Estimated by a model fitted to DFT

| Formula | Symmetry | Case | Theory | Remark | Result |
|---|---|---|---|---|---|
| germanium | - | +2 state of Fe(i) | surrogate r2SCAN | - | migration barrier 0.42 eV |
| 4H-SiC | - | 1NN complex of an extra Si atom between lattice sites with Sc occupying one Si site | estimated HSE06 | - | binding energy (positive if they attract) (Sc_Si(-1) + Si_i(0) → Sc_Si–Si_i(-1)) 0.79 eV |
| monoclinic HfO2 | - | nearest-neighbor pair of substitutional W on the Hf sublattice and Ta on the Hf site | surrogate HSE06 | - | binding energy (positive if they attract) (Ta_Hf(+1) + W_Hf(+1) → Ta_Hf–W_Hf(+2)) -0.12 eV |
| zinc-blende CdTe | F-43m | I on Te's site next to interstitial Cu | ML-estimated HSE06 | shallow levels aren't counted | thermodynamic +2/0 level above the valence band 1.42 eV |